crystal & space group & functional & result \\
\hline
(001)-oriented Mn4 Si3 V1 surface & No. 140 & an ML model of the study of adsorption in HSE06 (starting from r²SCAN's structures) & H adsorption energy (HSE06) -0.61 eV \\
TiCu2Al on F-terminated diamond(001) & - & ML-DFT-r2SCAN & interface energy per unit area -2.27 J/m² \\